# Neural-network predictions for known or invented materials (not simulated directly)

[ML-r2SCAN+rVV10] iridium(001)–lanthanum phosphate (001) interface (remark: this method failed a lab check): work of separation = 1.07 J/m²